* a-SiO2/a-HfO2 interface with Po–Nd oxide interlayer (cation ratio 50:50): ML-r2SCAN (remark: a learned potential made the glass; this method failed a lab check; the HfO2 is largely crystalline) shift in threshold voltage -0.779 V
* SrCu5Rh2 (No. 71): ML-r2SCAN formation enthalpy -0.04 eV atom⁻¹
* Ta2V2CN (211) (No. 221): ML-r2SCAN F adsorption energy (r2SCAN) -2.67 eV
* CaCuIn3 (Pnma): ML-r2SCAN+rVV10 shear modulus 30.5 GPa
* NbAs (101) [I41md]/RbDyO2 (10-14) [R-3m] interface: ML-r2SCAN+rVV10 (remark: this method failed a lab check) work per unit area to separate the interface into two free surfaces 1.09 J m⁻²
* LuBiS3 (Pnma): ML-r2SCAN ε_s 29.7
* Mg4InSn (P4/mmm): ML-r2SCAN plasma energy 4.25 eV
* amorphous Bi93Mo7 oxide: ML-r2SCAN+rVV10 (remark: a learned potential made the glass) E-modulus 40.7 GPa
* gallium(III) sulfide (No. 36): ML-r2SCAN+rVV10 shear modulus 24.3 GPa
* Y6As3PS2 (No. 174): ML-r2SCAN plasma energy 3.77 eV
* aluminum, Ge at infinite dilution: ML-r2SCAN E_sol relative to the pure solute element 0.68 eV
* CaTi2O5 (No. 63): ML-r2SCAN ε_∞ (r2SCAN) 4.66
* CaBiO3 (P21/c), (011) surface: ML-r2SCAN+rVV10 VBM depth below vacuum 4.37 eV
* Bi3Co on amorphous SiO2: ML-r2SCAN (remark: a learned potential made the glass; this method failed a lab check) effective workfunction Φ_eff 4.03 eV
* GaAs0.375Sb0.625/In0.5Al0.5As on GaSb(110): ML-HSE06+SOC (remark: this method failed a lab check) valence band lineup (first layer measured from the second layer) 0.63 eV
* Y12Ni2Pd8Se11 (No. 113): ML-r2SCAN+D4 estimated energy gap 0.00 eV
* V2InCuHg3SO10 (No. 2): ML-r2SCAN+U shear modulus 19.1 GPa
* HgNi3O4 (No. 4): ML-r2SCAN+rVV10 estimated energy gap 0.15 eV
* crystalline Ru3CaN4/amorphous HfO2 interface: ML-r2SCAN (remark: a learned potential made the glass) W_sep (unrelaxed) 2.26 J m⁻²
* melt-quenched amorphous Si18P10.4Sn3.2O68.4: ML-r2SCAN+rVV10 (remark: a learned potential made the glass) energy of formation from the elements -2.59 eV atom⁻¹
* TaCu3Po4 (P-43m): ML-r2SCAN formation enthalpy -0.09 eV atom⁻¹
* Pnma MgB4(100) on P63/mmc BN(0001): ML-r2SCAN+rVV10 (remark: this method failed a lab check) work per unit area to separate the interface into two free surfaces 0.28 J m⁻²
* Ba7Ru4O15Cl2 (No. 166): ML-r2SCAN formation enthalpy -2.29 eV atom⁻¹
* Sn (101)/single-layer GeS: ML-r2SCAN+rVV10 with HSE06 band edges (remark: this method failed a lab check) n-SBH 1.02 eV